| crystal | symmetry | case | functional | surface energy per unit area [J/m²] |
|---|---|---|---|---|
| Pa3RhB2 | P-6m2 | (0001) surface | ML-r²SCAN | 1.51 |